Estimates, from a fitted model

# ML-estimated energy gap [eV]; ML-estimated volume per atom [Å³]; ML-estimated bulk modulus K [GPa]; ML-estimated CTE [10⁻⁶/K]; ML-estimated Debye characteristic temperature [K]
Tl1.902Li0.098ZnSnS4 | 1.99 24.7 27.4 12.8 181
Ca3W0.9Mo0.1N4 | 2.67 16.00 85 11.9 397
Hf3Sc4S3O9 | 3.34 13.62 155 7.2 440
CuH2 | 2.93 7.43 60 20.2 412
In4HgAs4S | 0.35 27.4 57 5.6 211
NiO0.85F0.15 | 3.79 9.65 180 11.8 542
TlSm0.4B0.6S2 (R-3m) | 2.28 23.5 32.9 15.7 174
Cd7Cs19H19S19N4O4 | 2.85 24.2 17.6 24.1 155